# ML estimates (not calculations)

FeMoF6 (space group P-3m1, trigonal), at 300 K by ML-r2SCAN+U -> κL (isotopically pure) 7 W m⁻¹ K⁻¹
RhNbO4 (space group I41md), temperature: 300 by ML-r2SCAN meta-GGA -> κL (avg., isotopically pure, 300 K, r2SCAN-BTE) 11 W m⁻¹ K⁻¹